## rhombohedral Cu2Hf2Si3Te4I2 (No. 166)
ML-r2SCAN results
mass-specific isochoric heat capacity at 298 K: 0.228 kJ/(kg K)

## tetragonal silver(I) chromate (Ag2CrO4) (No. 121)
ML-r2SCAN results
mass-specific isochoric heat capacity at 298 K: 0.418 kJ/(kg K)